Properties predicted by machine learning for real and hypothetical materials (not calculations).

| Formula | Functional | Remark | Density [g/cm³] |
|---|---|---|---|
| amorphous Hf53Sr16Si16Ti15 oxide | ML-r2SCAN+rVV10 | a learned potential made the glass | 6.63 |
| amorphous tantalum zirconium niobium oxide (Zr/(Ta+Zr+Nb) = 0.18, Nb/(Ta+Zr+Nb) = 0.12) | ML-r2SCAN+rVV10 | a learned potential made the glass | 6.84 |
| amorphous lanthanum niobium oxide (Nb/(La+Nb) = 0.33) | ML-r2SCAN+rVV10 | a learned potential made the glass | 5.81 |
| amorphous In71Na19Sn10 oxide | ML-r2SCAN+rVV10 | a learned potential made the glass | 6.27 |
| amorphous Se-Si-Ge-Sb (24 at.% Si, 13 at.% Ge and 8 at.% Sb, balance Se) | ML-r2SCAN+rVV10 | a learned potential made the glass | 3.91 |
| amorphous Sn71Pb20Ga9 oxide | ML-r2SCAN+rVV10 | a learned potential made the glass | 6.77 |
| amorphous Si47Al37Sr16 oxynitride with 32% N | ML-r2SCAN+rVV10 | a learned potential made the glass | 3.16 |
| amorphous Ti-Te-O (cation ratio Ti:Te = 85:15) | ML-r2SCAN+rVV10 | a learned potential made the glass | 4.20 |
| amorphous Si62Sn38 oxide | ML-r2SCAN+rVV10 | a learned potential made the glass | 3.66 |
| amorphous Ti-Ca-Bi-W (27 at.% Ca, 20 at.% Bi and 9 at.% W, balance Ti) | ML-r2SCAN meta-GGA | a learned potential made the glass | 5.54 |
| amorphous Hf54Mg38Zn8 oxynitride with 50% N | ML-r2SCAN+rVV10 | a learned potential made the glass | 7.58 |
| amorphous Ga28Ge21Se51 | ML-r2SCAN+rVV10 | a learned potential made the glass | 4.84 |
| amorphous AlSiScON (22.9 at.% Al, 9.7 at.% Si, 7.6 at.% Sc, 49 at.% O and 10.8 at.% N) | ML-r2SCAN+rVV10 | a learned potential made the glass | 3.12 |
| amorphous Se-Te-Si (30 at.% Te and 15 at.% Si, balance Se) | ML-r2SCAN+rVV10 | a learned potential made the glass | 4.39 |
| amorphous Te-Ta-Se (29 at.% Ta and 7 at.% Se, balance Te) | ML-r2SCAN+rVV10 | a learned potential made the glass | 7.26 |
| amorphous Si48Ba29La23 oxide | ML-r2SCAN+rVV10 | a learned potential made the glass | 4.48 |